ML estimates (not simulated directly):

Calculations on Ba4DyRe2O12 (space group R-3m) with ML-r2SCAN yield a vibrational free energy (298 K) of 14 meV/atom.